Calculated results with some random noise added

monoclinic HfO2, Ca on Hf's site next to S on O's site | approximate HSE06 (remark: the host may rearrange around Ca_Hf(0)) | binding energy (positive if they attract) (between neutral defects): 3.11 eV